Surrogate-model predictions

monoclinic HfO2 (space group P21/c), As on O's site next to interstitial Li; estimated HSE (remark: shallow levels aren't counted); transition level ε(0/-2) measured down from the CBM: 0.19 eV